Estimated by a model fitted to DFT

compound, method, work of separation [J/m²]
P63/mmc Pr(0001) on P63/mmc MnSb(10-10), ML-predicted r2SCAN+rVV10, 2.1